Values estimated by a neural network for real and hypothetical materials (not first-principles results).

[ML-r2SCAN with HSE06's shift] Zr0.6Al0.2Te0.15Hf0.05O1.9 glass (remark: a learned potential made the glass; this method failed a lab check): predicted E_g (Tauc) = 4.46 eV
[ML-r2SCAN with HSE06's shift] As50Ge7Sb18Te25 glass (remark: a learned potential made the glass; this method failed a lab check): predicted E_g (Tauc) = 0.52 eV
[ML-r2SCAN with HSE06's shift] B0.41Si0.4Ca0.19OxNy glass (N/(N+O) = 0.55) (remark: a learned potential made the glass; this method failed a lab check): predicted E_g (Tauc) = 4.88 eV
[ML-r2SCAN with HSE06's shift] As13Se44Te43 glass (remark: a learned potential made the glass; this method failed a lab check): predicted E_g (Tauc) = 0.81 eV
[ML-r2SCAN with HSE06's shift] amorphous Mg88Si12 oxide (remark: a learned potential made the glass; this method failed a lab check): predicted E_g (Tauc) = 4.55 eV
[ML-r2SCAN with HSE06's shift] Hf0.59Zr0.38Bi0.03O1.985 glass (remark: a learned potential made the glass; this method failed a lab check): predicted E_g (Tauc) = 4.97 eV
[ML-r2SCAN with HSE06's shift] amorphous Ag3Te95O2 (remark: a learned potential made the glass; this method failed a lab check): predicted E_g (Tauc) = 0.41 eV
[ML-r2SCAN with HSE06's shift] S44Sn33Te23 glass (remark: a learned potential made the glass; this method failed a lab check): predicted E_g (Tauc) = 0.71 eV